These calculated values have been blurred a little, so none is exact

[approximate HSE06] diamond cubic Si in Fd-3m, Te_Si-O_i pair: binding energy (positive if they attract) (Te_Si(0) + O_i(0) → Te_Si–O_i(0)) = 0.42 eV
[approximate HSE06] HfZrO4 in Pc, complex of Si substituting for Hf and La occupying one Hf site at nearest-neighbour separation, an ordered alloy: binding energy (attraction positive) for La_Hf(-1) + Si_Hf(+1) → La_Hf–Si_Hf(0) = 1.22 eV